{"compound": "amorphous Ge53Si15Se32", "method": "ML-r2SCAN with HSE06's shift", "remark": "a learned potential made the glass; this method failed a lab check", "predicted Eg (Tauc) [eV]": 0.76}
{"compound": "amorphous lanthanum magnesium oxide (Mg/(La+Mg) = 0.18)", "method": "ML-r2SCAN with HSE06's shift", "remark": "a learned potential made the glass; this method failed a lab check", "predicted Eg (Tauc) [eV]": 4.88}
{"compound": "amorphous As–Sb–Se–S (8 at.% As, 10 at.% Sb, 76 at.% Se and 6 at.% S)", "method": "ML-r2SCAN with HSE06's shift", "remark": "a learned potential made the glass; this method failed a lab check", "predicted Eg (Tauc) [eV]": 1.36}
{"compound": "amorphous YSrLuOx (Y:Sr:Lu = 53:34:13)", "method": "ML-r2SCAN with HSE06's shift", "remark": "a learned potential made the glass; this method failed a lab check", "predicted Eg (Tauc) [eV]": 4.66}
{"compound": "amorphous In63Ga21Si11Hf5 oxide", "method": "ML-r2SCAN with HSE06's shift", "remark": "a learned potential made the glass; this method failed a lab check", "predicted Eg (Tauc) [eV]": 2.71}
{"compound": "amorphous Si–Te–Se (27 at.% Si, 50 at.% Te and 23 at.% Se)", "method": "ML-r2SCAN with HSE06's shift", "remark": "a learned potential made the glass; this method failed a lab check", "predicted Eg (Tauc) [eV]": 1.21}
{"compound": "amorphous LaLuHfOx (La:Lu:Hf = 55:24:21)", "method": "ML-r2SCAN with HSE06's shift", "remark": "a learned potential made the glass; this method failed a lab check", "predicted Eg (Tauc) [eV]": 5.20}
{"compound": "amorphous Ge–Sb–Te (28 at.% Ge, 17 at.% Sb and 55 at.% Te)", "method": "ML-r2SCAN with HSE06's shift", "remark": "a learned potential made the glass; this method failed a lab check", "predicted Eg (Tauc) [eV]": 0.51}